| crystal | theory | remark | CBO (Si$_{0.3125}$Ge$_{0.6875}$ − AlSb) [eV] |
|---|---|---|---|
| AlSb/Si0.3125Ge0.6875 on Zn0.52Cd0.48Se(110) | ML-HSE06 + spin-orbit coupling | this method failed a lab check | -0.5 |